## Cr3 Cu11 O23 S1 [#70]
ML-r2SCAN+U shifted to the HSE06 gap results
predicted optical absorption onset relative to Eg: 0.12 eV

## RbNaSrSO [Pbcn]
ML-r2SCAN shifted to the HSE06 gap results
predicted optical absorption onset relative to Eg: 0.10 eV

## Cd1 Cl8 Li2 Mo1 [#2]
ML-r2SCAN+U+rVV10 shifted to the HSE06 gap results
predicted optical absorption onset relative to Eg: 0.21 eV

## SrMnCsCl5 [C2/c]
ML-r2SCAN+U+rVV10 shifted to the HSE06 gap results
predicted optical absorption onset relative to Eg: 0.23 eV

## Ca2 Ga1 O6 V1 [#87]
ML-r2SCAN shifted to the HSE06 gap results
predicted optical absorption onset relative to Eg: 0.14 eV

## Cu2 H17 Hf6 N3 O5 S2 [#4]
ML-r2SCAN+rVV10 shifted to the HSE06 gap results
predicted optical absorption onset relative to Eg: 0.21 eV

## C12H13N5O2 [P-1]
ML-r2SCAN+rVV10 shifted to the HSE06 gap results
predicted optical absorption onset relative to Eg: 0.05 eV

## Br14 Cs3 K3 Mg4 [#3]
ML-r2SCAN+rVV10 shifted to the HSE06 gap results
predicted optical absorption onset relative to Eg: 0.20 eV

## Ba1 Np2 O12 Sr1 Ti2 [#6]
ML-r2SCAN shifted to the HSE06 gap results
predicted optical absorption onset relative to Eg: 0.28 eV

## Ba1 Te2 Tl2 [#166]
ML-r2SCAN shifted to the HSE06 gap results
predicted optical absorption onset relative to Eg: 0.38 eV

## Cs2 N6 P20 S3 Tl2 V2 [#2]
ML-r2SCAN+rVV10 shifted to the HSE06 gap results
predicted optical absorption onset relative to Eg: 0.15 eV

## Ac2 Bi1 K3 Se6 Te3 Zn3 [#12]
ML-r2SCAN+rVV10 shifted to the HSE06 gap results
predicted optical absorption onset relative to Eg: 0.40 eV

## ZrZn3OF8 [R-3]
ML-r2SCAN shifted to the HSE06 gap results
predicted optical absorption onset relative to Eg: 0.45 eV

## Li2 Na1 O3 [#11]
ML-r2SCAN+U shifted to the HSE06 gap results
predicted optical absorption onset relative to Eg: 0.24 eV

## As2 Cl3 N1 Sr6 [#12]
ML-r2SCAN+rVV10 shifted to the HSE06 gap results
predicted optical absorption onset relative to Eg: 0.12 eV

## Cl1 I1 Sc2 Se2 [#25]
ML-r2SCAN+rVV10 shifted to the HSE06 gap results
predicted optical absorption onset relative to Eg: 0.39 eV

## cadmium(II) iodide [#189]
ML-r2SCAN+rVV10 shifted to the HSE06 gap results
predicted optical absorption onset relative to Eg: 0.36 eV

## N3 P1 Zr1 [#38]
ML-r2SCAN shifted to the HSE06 gap results
predicted optical absorption onset relative to Eg: 0.74 eV

## KHoGeSe3 [P21/m]
ML-r2SCAN+rVV10 shifted to the HSE06 gap results
remark: 4f levels left out
predicted optical absorption onset relative to Eg: 0.09 eV

## C9H3F5O2 [#2]
ML-r2SCAN+rVV10 shifted to the HSE06 gap results
predicted optical absorption onset relative to Eg: 0.07 eV

## RbHCl2 [I4/mcm]
ML-r2SCAN+rVV10 shifted to the HSE06 gap results
predicted optical absorption onset relative to Eg: 0.08 eV

## Cl2 Fr2 I2 Sn1 [#139]
ML-r2SCAN+rVV10 shifted to the HSE06 gap results
predicted optical absorption onset relative to Eg: 0.00 eV

## Co1 H5 Sr2 [#107]
ML-r2SCAN shifted to the HSE06 gap results
predicted optical absorption onset relative to Eg: 0.13 eV

## Ag1 Ba1 F6 [#148]
ML-r2SCAN shifted to the HSE06 gap results
predicted optical absorption onset relative to Eg: 0.05 eV

## CdBi4S7 [Cm]
ML-r2SCAN shifted to the HSE06 gap + spin-orbit coupling results
predicted optical absorption onset relative to Eg: 0.17 eV

## Mg1 Rb2 S4 Sn1 [#82]
ML-r2SCAN shifted to the HSE06 gap results
predicted optical absorption onset relative to Eg: 0.05 eV

## Ca1 F6 Ga1 Na1 [#163]
ML-r2SCAN shifted to the HSE06 gap results
predicted optical absorption onset relative to Eg: 0.15 eV

## pyrochlore Dy2Pt2O7
ML-r2SCAN shifted to the HSE06 gap + spin-orbit coupling results
remark: 4f levels left out
predicted optical absorption onset relative to Eg: 0.46 eV

## Ba1 O4 Rh2 [#62]
ML-r2SCAN shifted to the HSE06 gap results
predicted optical absorption onset relative to Eg: 0.17 eV

## Ba1 Cu1 O3 [#63]
ML-r2SCAN+U shifted to the HSE06 gap results
predicted optical absorption onset relative to Eg: 0.19 eV

## F6 Nb1 Si1 [#2]
ML-r2SCAN+U shifted to the HSE06 gap results
predicted optical absorption onset relative to Eg: 0.19 eV

## Fe3B7O13Br [R3c]
ML-r2SCAN+U shifted to the HSE06 gap results
predicted optical absorption onset relative to Eg: 0.08 eV